Learned estimates of DFT results for materials that may not exist (not calculations)

Task: estimate the ML-r²SCAN result for PdAs4 in #12 (remark: without LO-TO splitting).
Answer: highest optical phonon frequency at Γ 257 1/cm

Task: estimate the ML-r²SCAN result for K3Mn7In3O18 in #2 (remark: without LO-TO splitting).
Answer: highest optical phonon frequency at Γ 680 1/cm

Q: What does ML-HSEsol give for Rb2CdSnS4 in I-42m (remark: without LO-TO splitting)?
A: The highest optical phonon frequency at Γ is 358 1/cm.

Task: estimate the ML-r²SCAN result for Zn2CdWO6 in #146 (remark: without LO-TO splitting).
Answer: highest optical phonon frequency at Γ 820 1/cm

Q: What does ML-r²SCAN give for CrS3 in #40 (remark: without LO-TO splitting)?
A: The highest optical phonon frequency at Γ is 530 1/cm.

Task: estimate the ML-r2SCAN+rVV10 result for RbFrS in #62 (remark: without LO-TO splitting).
Answer: highest optical phonon frequency at Γ 184 1/cm

Task: estimate the ML-r2SCANh result for SrGa2P2 in P21/c (remark: without LO-TO splitting).
Answer: highest optical phonon frequency at Γ 356 1/cm

Q: What does ML-r2SCAN+U give for BiFeWO6 in #102 (remark: without LO-TO splitting)?
A: The highest optical phonon frequency at Γ is 826 1/cm.

Q: What does ML-r²SCAN give for Sr2ZnSeO6 in I4/m (remark: without LO-TO splitting)?
A: The highest optical phonon frequency at Γ is 740 1/cm.

Q: What does ML-r²SCAN give for Tm8SiP6 in #225 (remark: without LO-TO splitting)?
A: The highest optical phonon frequency at Γ is 337 1/cm.

Q: What does ML-r²SCAN give for YScO2S in #99 (remark: without LO-TO splitting)?
A: The highest optical phonon frequency at Γ is 563 1/cm.

Task: estimate the ML-r²SCAN result for RuFe4SiB2 in #140 (remark: without LO-TO splitting).
Answer: highest optical phonon frequency at Γ 619 1/cm

Task: estimate the ML-r2SCAN+U result for Ta2SnHgP2O12 in #4 (remark: without LO-TO splitting).
Answer: highest optical phonon frequency at Γ 1195 1/cm

Q: What does ML-r2SCANh give for RaCuO2 in #63 (remark: without LO-TO splitting)?
A: The highest optical phonon frequency at Γ is 560 1/cm.

Q: What does ML-r2SCAN+rVV10 give for LiCd2Br5 in #119 (remark: without LO-TO splitting)?
A: The highest optical phonon frequency at Γ is 322 1/cm.

Q: What does ML-r²SCAN give for TlCoWO6 in #16 (remark: without LO-TO splitting)?
A: The highest optical phonon frequency at Γ is 837 1/cm.

Q: What does ML-r2SCAN+U give for ScNbO4 in #161 (remark: without LO-TO splitting)?
A: The highest optical phonon frequency at Γ is 841 1/cm.

Task: estimate the ML-r²SCAN result for Sr2NbWN5 in #36 (remark: without LO-TO splitting).
Answer: highest optical phonon frequency at Γ 955 1/cm

Task: estimate the ML-r²SCAN result for La5Gd5HfO17 in #79 (remark: without LO-TO splitting).
Answer: highest optical phonon frequency at Γ 612 1/cm

Q: What does ML-HSEsol give for SrCaLaSbO6 in #7 (remark: without LO-TO splitting)?
A: The highest optical phonon frequency at Γ is 696 1/cm.

Q: What does ML-r²SCAN give for AgZn2FeSe4 in #6 (remark: without LO-TO splitting)?
A: The highest optical phonon frequency at Γ is 274 1/cm.

Q: What does ML-r²SCAN give for MgBe2AlP3 in #186 (remark: without LO-TO splitting)?
A: The highest optical phonon frequency at Γ is 575 1/cm.

Q: What does ML-r²SCAN give for ScIn5O4 in #5 (remark: without LO-TO splitting)?
A: The highest optical phonon frequency at Γ is 587 1/cm.

Task: estimate the ML-r²SCAN result for Cd3Lu3(BO3)5 in P63mc (remark: without LO-TO splitting).
Answer: highest optical phonon frequency at Γ 1324 1/cm